Machine-learning estimates for possibly hypothetical materials

stannite-type copper zinc tin sulfide, gallium dopant on a tin site by ML-r²SCAN with HSE06 band edges (remark: further charges may be stable) => (0/−) acceptor level above the valence band 0.05 eV
Ge4Se9 (space group Pca2_1, no. 29), nitrogen dopant on a selenium site by ML-DD-RSH-CAM (remark: further charges may be stable) => (0/−) acceptor level above the valence band 1.42 eV
zircon-type yttrium orthovanadate, platinum dopant on an oxygen site by ML-r²SCAN with HSE06 band edges (remark: further charges may be stable) => (0/−) acceptor level above the valence band 3.53 eV
Al2Rb2TeS3 (space group C2, no. 5), lithium dopant on a tellurium site by ML-r²SCAN with HSE06 band edges (remark: further charges may be stable) => (0/−) acceptor level above the valence band 2.88 eV
Ga4GeC4 (space group P63mc), Ge vacancy by ML-HSE06 hybrid DFT (remark: further charges may be stable) => (0/−) acceptor level above the valence band 0.87 eV
CaBi2B4O10 (space group P21/c), Cl on O's site by ML-HSE06 hybrid DFT (remark: further charges may be stable) => (0/−) acceptor level above the valence band 4.20 eV
tricalcium aluminate (space group P2_1, no. 4), fluorine dopant on an oxygen site by ML-r²SCAN with HSE06 band edges (remark: further charges may be stable) => (0/−) acceptor level above the valence band 5.18 eV
Ba2MgB2O6 (space group R-3m, no. 166), potassium dopant on a barium site by ML-DD-RSH-CAM (remark: further charges may be stable) => (0/−) acceptor level above the valence band 1.53 eV
ZnHoCsTe3 (space group Cmcm, no. 63), manganese dopant on a holmium site by ML-HSE06 hybrid DFT (remark: further charges may be stable; 4f levels left out) => (0/−) acceptor level above the valence band 0.21 eV
ZnMgTeSe (space group R3m, no. 160), nickel dopant on a magnesium site by ML-HSE06 hybrid DFT (remark: further charges may be stable) => (0/−) acceptor level above the valence band 1.38 eV
BeCu2GeS4 (space group I-4, no. 82), copper-site vacancy by ML-r²SCAN+rVV10 with HSE06 band edges (remark: further charges may be stable) => (0/−) acceptor level above the valence band 0.09 eV
Sn2TiO6 (space group P-42_1m, no. 113), lithium dopant on a tin site by ML-r²SCAN+rVV10 with HSE06 band edges (remark: further charges may be stable) => (0/−) acceptor level above the valence band 0.77 eV
gallium(III) phosphide (space group P6_3mc, no. 186), gallium-site vacancy by ML-r²SCAN with HSE06 band edges (remark: further charges may be stable) => (0/−) acceptor level above the valence band 0.51 eV
Cs2Te3 (space group Cmc2_1, no. 36), aluminum dopant on a tellurium site by ML-DD-RSH-CAM (remark: further charges may be stable) => (0/−) acceptor level above the valence band 1.35 eV
MgCdTe2 (space group Pna21), Li on Cd's site by ML-r²SCAN+rVV10 with HSE06 band edges (remark: further charges may be stable) => (0/−) acceptor level above the valence band 0.31 eV
ZnCu2SiTeS3 (space group Cm, no. 8), tellurium antisite on the silicon site by ML-r²SCAN with HSE06 band edges (remark: further charges may be stable) => (0/−) acceptor level above the valence band 1.12 eV
Ca2GeAs2 (space group P2_1/c, no. 14), arsenic-site vacancy by ML-HSE06 hybrid DFT (remark: further charges may be stable) => (0/−) acceptor level above the valence band 0.64 eV
SrAs2O6 (space group C2/c, no. 15), tin dopant on an arsenic site by ML-r²SCAN with HSE06 band edges (remark: further charges may be stable) => (0/−) acceptor level above the valence band 1.64 eV
HgZnTe2 (space group Cm), Zn vacancy by ML-HSE06 hybrid DFT (remark: further charges may be stable) => (0/−) acceptor level above the valence band 0.12 eV
GaIn7P8 (space group F-43m, no. 216), magnesium dopant on an indium site by ML-HSE06 hybrid DFT (remark: further charges may be stable) => (0/−) acceptor level above the valence band 0.04 eV
double perovskite WCaSr2O6 (space group P2_1/c, no. 14), lithium dopant on a calcium site by ML-r²SCAN with HSE06 band edges (remark: further charges may be stable) => (0/−) acceptor level above the valence band 1.20 eV
MgGeAs2 (space group I-42d), As on Mg's site by ML-DD-RSH-CAM (remark: further charges may be stable) => (0/−) acceptor level above the valence band 1.36 eV
thortveitite-type indium disilicate, aluminum dopant on a silicon site by ML-r²SCAN with HSE06 band edges (remark: further charges may be stable) => (0/−) acceptor level above the valence band 1.42 eV
Sr4Nb2O9 (space group P63/m), N on O's site by ML-r²SCAN with HSE06 band edges (remark: further charges may be stable) => (0/−) acceptor level above the valence band 2.05 eV
germanium(II) oxide (space group Pca2_1, no. 29), aluminum dopant on a germanium site by ML-HSE06 hybrid DFT (remark: further charges may be stable) => (0/−) acceptor level above the valence band 1.42 eV
Li3KGeO4 (space group P-1, no. 2), aluminum dopant on a germanium site by ML-HSE06 hybrid DFT (remark: further charges may be stable) => (0/−) acceptor level above the valence band 1.53 eV
Hg4MgS5 (space group I-4, no. 82), sulfur antisite on the mercury site by ML-HSE06 hybrid DFT (remark: further charges may be stable) => (0/−) acceptor level above the valence band 1.17 eV
SrMg3SiN4 (space group I41/a), Li on Sr's site by ML-r²SCAN with HSE06 band edges (remark: further charges may be stable) => (0/−) acceptor level above the valence band 0.60 eV
Cs2Ta3IO12 (space group P4332), interstitial O by ML-HSE06 hybrid DFT (remark: further charges may be stable) => (0/−) acceptor level above the valence band 2.38 eV
CdCu2GeTe4 (space group I-42m, no. 121), copper antisite on the cadmium site by ML-r²SCAN+rVV10 with HSE06 band edges (remark: further charges may be stable) => (0/−) acceptor level above the valence band 0.01 eV
Nb2ZrZnO8 (space group P2, no. 3), nitrogen dopant on an oxygen site by ML-DD-RSH-CAM (remark: further charges may be stable) => (0/−) acceptor level above the valence band 2.79 eV
In7AlSb4P4 (space group F-43m, no. 216), interstitial antimony by ML-r²SCAN+rVV10 with HSE06 band edges (remark: further charges may be stable) => (0/−) acceptor level above the valence band 0.62 eV